Estimates, from a fitted model

For each compound: ML-estimated a lattice parameter [Å]; ML-estimated Debye temperature [kelvin]; ML-estimated energy of formation [eV/atom]; ML-estimated atomic volume [Å³ per atom]
LiFe1.65V0.35TeO12S2 [R-3c, no. 167]: 8.6, 413, -1.67, 12.38
Dy3In2Ni6 [Im-3m]: 8.1, 284, -0.47, 17.03
Lu2Dy3Al3O12 [Ia-3d, no. 230]: 11.9, 492, -3.75, 12.23
Fe0.69Co0.31Sb2O4 [P42/mbc, no. 135]: 8.8, 263, -1.46, 15.29
BaGaS2F [Pm-3m, no. 221]: 4.70, 289, -2.23, 21.3
Cu0.61Bi0.125In0.5Sn0.385S2 [I-42d, no. 122]: 8.4, 254, -0.55, 21.6
Hf4.8Y0.2C0.53P3 [P63/mcm, no. 193]: 8.4, 330, -1.24, 16.98
NbSnO2 [P63/mmc, no. 194]: 3.21, 336, -2.03, 15.10